Estimates, from a fitted model

Columns: ML-estimated bulk modulus [GPa]; ML-estimated rigidity modulus [GPa]; ML-estimated Debye temperature [K]; ML-estimated heat of formation [eV/atom]
Pd₂Ba₅O₇ | 89, 40.8, 300, -2.35
EuMg₂H₆ | 41.8, 32.0, 450, -0.43
Bi₂VSbO₈ | 91, 43.9, 310, -1.72
Ge₀.₉₇Ga₀.₀₃S | 34.2, 21.2, 270, -0.35
Zn1.92Ti0.416Sn0.624O4 (Fd-3m) | 163, 66, 470, -2.09
PrSb₂Ni | 80, 38.8, 260, -0.82
Rh₂Pr₃La (P6/mmm, no. 191) | 53, 15.0, 160, -0.56
Ga₂Cr₄Y | 102, 58, 390, -0.23
Cu₀.₀₃Si₀.₉₇ | 90, 53, 560, -0.01
Ce₀.₁Eu₀.₉Pd₃B₀.₃₂ | 132, 42.2, 220, -0.68
SnMn | 62, 42.3, 300, -0.09
Ti₂Er₂S₇ | 82, 39.1, 320, -1.84
ZnC0.95B0.05N2 | 69, 23.9, 360, -0.17
iron monohydride (FeH) | 168, 91, 610, -0.01
Pd6S7 | 108, 31.6, 280, -0.37
Ba₂YK₄Se₈ (Cmmm, no. 65) | 26.0, 14.2, 190, -1.59
FeAlY₃ | 61, 31.7, 280, -0.27
Ti₀.₂₂V₀.₇₈ | 148, 37.7, 340, -0.05
MnSbO | 47.7, 27.1, 260, -1.16
C₀.₉₈Ti₀.₇V₀.₃ | 254, 200, 900, -0.85
SrCu₀.₁SiNi₁.₉ | 75, 36.3, 300, -0.48
Pt₃GdP | 169, 60, 220, -1.04
LuP₁₂Ru₄ (Im3̄, no. 204) | 182, 101, 550, -0.66
Ti0.81Hf0.19C | 238, 186, 780, -0.97